Output of a DFT surrogate for known or invented materials

Calculations on Ta2Co4Ir2Pt7Au (P4/mmm, tetragonal) with ML-r²SCAN yield a G of 111 GPa.
With ML-HSE06 with spin–orbit coupling, we obtain for the junction between InP and Hg0.0625Zn0.9375Se0.375Te0.625 grown on InP(001) (remark: this method failed a lab check) a ΔEc (Hg0.0625Zn0.9375Se0.375Te0.625 relative to InP) of 0.57 eV.